Surrogate-model predictions

surrogate r2SCAN+rVV10 predicts that cubic YbHg(110) on a tetragonal CuInSe2(101) substrate (remark: this method failed a lab check: work of separation) has a work of separation of 1.79 J/m².
surrogate r2SCAN+rVV10 gives orthorhombic YGe3(010) on a rhombohedral YOF(0001) substrate (remark: this method failed a lab check: work of separation) a work of separation of 0.93 J/m².
surrogate r2SCAN+rVV10 gives WC-type MoP(10-11) on a hexagonal NbB2(10-11) substrate a work of separation of 4.18 J/m².
surrogate r2SCAN+rVV10 predicts that hexagonal TiB2(10-12) on a tetragonal Mo3B2(100) substrate has a work of separation of 4.95 J/m².
surrogate r2SCAN+rVV10 predicts that CuPd(110) on MoSi2(110) (molybdenum disilicide type) (remark: this method has passed no lab check, and failed one on pairs that react) has a work of separation of 3.83 J/m².
surrogate r2SCAN+rVV10 gives Fm-3m PaAs(100) on P4/mmm BaNb4O6(001) a work of separation of 2.28 J/m².
surrogate r2SCAN+rVV10 predicts that hexagonal NbN(10-10) on a tetragonal Ni2B(101) substrate has a work of separation of 2.49 J/m².
surrogate r2SCAN+rVV10 predicts that cubic PbS(100) on a rock-salt LiF(100) substrate has a work of separation of 0.3 J/m².
surrogate r2SCAN+rVV10 gives CrB-type NiB(010) on a hexagonal Ho(10-10) substrate a work of separation of 3.42 J/m².
surrogate r2SCAN+rVV10 gives hexagonal Cd(10-11) on an orthorhombic PbZrO3(001) substrate (remark: this method failed a lab check: work of separation) a work of separation of 0.66 J/m².
surrogate r2SCAN+rVV10 gives Pm-3m HoMg(110) on Pm-3m ScRh3(100) a work of separation of 4.21 J/m².
surrogate r2SCAN+rVV10 gives tetragonal ZrSiS(001) on a tetragonal Mo5Si3(100) substrate a work of separation of 2.08 J/m².
surrogate r2SCAN+rVV10 gives Im-3m W(111) on P63/mcm Sc5Si3(0001) a work of separation of 4.55 J/m².
surrogate r2SCAN+rVV10 gives rhombohedral CaCN2(01-12) on a chalcopyrite CaGeN2(001) substrate a work of separation of 1.06 J/m².
surrogate r2SCAN+rVV10 gives Pnnm CrB4(101) on Cmcm YGe3(010) a work of separation of 3.09 J/m².
surrogate r2SCAN+rVV10 predicts that cubic SiGe(110) on an orthorhombic Ag2SiO3(001) substrate has a work of separation of 2.23 J/m².
surrogate r2SCAN+rVV10 gives orthorhombic Pd3Te2(110) on a rock-salt NdS(100) substrate a work of separation of 1.49 J/m².
surrogate r2SCAN+rVV10 gives cubic TaN(100) on a trigonal CaI2(0001) substrate (remark: this method failed a lab check: work of separation) a work of separation of 0.33 J/m².
surrogate r2SCAN+rVV10 predicts that hexagonal Pr(0001) on a tetragonal FePd(101) substrate has a work of separation of 2.89 J/m².
surrogate r2SCAN+rVV10 gives Fd-3m ZnAl2O4(100) on F-43m CdS(100) a work of separation of 2.12 J/m².
surrogate r2SCAN+rVV10 predicts that Pmmn RuB2(110) on Pm-3m TaIr3(110) has a work of separation of 5.2 J/m².
surrogate r2SCAN+rVV10 predicts that tetragonal Hf2Si(211) on an orthorhombic Mo2C(101) substrate has a work of separation of 4.23 J/m².
surrogate r2SCAN+rVV10 predicts that Im-3m W(110) on Fddd BaAu2P4(001) (remark: this method failed a lab check: work of separation) has a work of separation of 3.62 J/m².
surrogate r2SCAN+rVV10 gives hexagonal Cd(0001) on a hexagonal SrAs(10-10) substrate (remark: this method failed a lab check: work of separation) a work of separation of 1.01 J/m².